Neural-network predictions (not simulated directly)

At the ML-r²SCAN+U level, the interchange of one Pd atom and one Fe atom in FeO10Pd9 (P2/m) (charge: 0) shows a site-exchange energy for two neighboring atoms of 0.67 eV.

According to ML-r²SCAN+rVV10, amorphous Ge88Ni12 oxynitride with 33% N (remark: a learned potential made the glass) has a Young modulus of 83 GPa.

At the ML-r²SCAN+rVV10 level, non-crystalline ZrO2-HfO2-Ta2O5 (26.7 mol% HfO2 and 11.1 mol% Ta2O5, balance ZrO2) (remark: a learned potential made the glass) shows a formation energy E_f of -3.54 eV per atom.

At the ML-r2SCAN level, In4La3Sb2 (C2/m) shows a shear elastic modulus of 26.5 GPa.

At the ML-r2SCAN level, C2Cr3O (P-3m1) shows a predicted band gap of 0.00 eV.

At the ML-r2SCAN level, CdK2Sn (Cmcm) (temperature: 300) shows a direction-averaged phonon thermal conductivity of the isotopically pure crystal at room temperature from the Boltzmann transport equation with r2SCAN of 0.74 W m⁻¹ K⁻¹.

According to ML-r2SCAN, Cs2HoReN4 (Pmn21) has an optical dielectric constant calculated with r2SCAN of 4.62.

At the ML-r2SCAN level, an amorphous SiO2/HfO2 gate stack with 75% Y–25% Te oxide dipole layer (remark: a learned potential made the glass; this method failed a lab check; the HfO2 is largely crystalline) shows a Vth change of -0.432 V.